Estimates for ideal, clean interfaces

ML-predicted r²SCAN+rVV10 predicts that Nb$_3$Pt (110) on Ba$_3$Nb$_2$O$_8$ (0001) (remark: this method failed a lab check: work of separation) has a work of separation of 1.27 J/m².
ML-predicted r²SCAN+rVV10 gives PrB$_6$ (111) on ThP (100) a work of separation of 1.4 J/m².
ML-predicted r²SCAN+rVV10 gives P63/m Nb3Se4(10-10) on C2/c LaNbO4(110) (remark: this method failed a lab check: work of separation) a work of separation of 1.25 J/m².
ML-predicted r²SCAN+rVV10 predicts that RuB$_2$ (110) on B$_6$As (01$\bar{1}$2) (remark: this method failed a lab check: work of separation) has a work of separation of 3.37 J/m².
ML-predicted r²SCAN+rVV10 predicts that Fm-3m Co2MnGa(110) on P63/mmc Ta4AlC3(0001) has a work of separation of 4.79 J/m².
ML-predicted r²SCAN+rVV10 gives Y$_3$Ge$_5$ (001) on SnF$_4$ (001) (remark: this method failed a lab check: work of separation) a work of separation of 1.07 J/m².
ML-predicted r²SCAN+rVV10 predicts that ZrH$_2$ (112) on Mg$_3$P$_2$ (110) (remark: this method failed a lab check: work of separation) has a work of separation of 1.53 J/m².
ML-predicted r²SCAN+rVV10 gives P4/mbm V3B2(100) on R3m BaTiO3(11-20) (remark: this method failed a lab check: work of separation) a work of separation of 3.01 J/m².
ML-predicted r²SCAN+rVV10 predicts that Pm-3m BaNbO3(110) on F-43m SiGe(110) (remark: this method failed a lab check: work of separation) has a work of separation of 1.8 J/m².
ML-predicted r²SCAN+rVV10 predicts that SiC$_2$N$_4$ (110) on GaP (110) has a work of separation of 0.33 J/m².
ML-predicted r²SCAN+rVV10 gives Ta$_5$B$_6$ (010) on tetragonal ZrO$_2$ (001) (remark: this method failed a lab check: work of separation) a work of separation of 1.72 J/m².
ML-predicted r²SCAN+rVV10 predicts that Pnma Nb2C(201) on Fm-3m MgO(100) (remark: this method failed a lab check: work of separation) has a work of separation of 1.68 J/m².
ML-predicted r²SCAN+rVV10 gives Pt (111) on TlBiS$_2$ (10$\bar{1}$4) (remark: this method failed a lab check: work of separation) a work of separation of 1.87 J/m².
ML-predicted r²SCAN+rVV10 predicts that Ag (110) on Hf$_5$Si$_3$ (10$\bar{1}$1) has a work of separation of 2.77 J/m².
ML-predicted r²SCAN+rVV10 predicts that ScPd$_3$ (110) on VFeSb (110) (remark: this method failed a lab check: work of separation) has a work of separation of 3.41 J/m².
ML-predicted r²SCAN+rVV10 gives K$_2$MgH$_4$ (001) on BaAgP (10$\bar{1}$0) a work of separation of 0.51 J/m².
ML-predicted r²SCAN+rVV10 gives P63/mmc AuSn(0001) on P63/mmc WB2(0001) a work of separation of 3.03 J/m².
ML-predicted r²SCAN+rVV10 predicts that Fm-3m HfN(100) on Pm-3m ScAl3(110) has a work of separation of 1.8 J/m².
ML-predicted r²SCAN+rVV10 predicts that HfS$_2$ (0001) on AgGaS$_2$ (110) has a work of separation of 0.21 J/m².
ML-predicted r²SCAN+rVV10 predicts that the anti-CdI2-structured Ta$_2$C (01$\bar{1}$1)/V (110) interface (remark: this method has passed no lab check, and failed one on pairs that react) has a work of separation of 4.76 J/m².
ML-predicted r²SCAN+rVV10 gives CoGa (110) on ZrS$_2$ (0001) (remark: this method failed a lab check: work of separation) a work of separation of 0.68 J/m².
ML-predicted r²SCAN+rVV10 gives Cd(0001) on TiSi2(010) (C49 structure) (remark: this method has passed no lab check, and failed one on pairs that react) a work of separation of 1.46 J/m².
ML-predicted r²SCAN+rVV10 gives Pm-3m TiRe(110) on Pm-3m CsPbF3(100) (remark: this method failed a lab check: work of separation) a work of separation of 1.37 J/m².
ML-predicted r²SCAN+rVV10 gives Ti$_2$GaN (0001) on Sc$_2$C (0001) a work of separation of 3.44 J/m².